Machine-learning estimates, not calculations

3C-SiC in F-43m, Ga on C's site next to a vacancy of Si
functional: surrogate HSE06
pairing energy (isolated defects minus complex) for neutral defects: 3.41 eV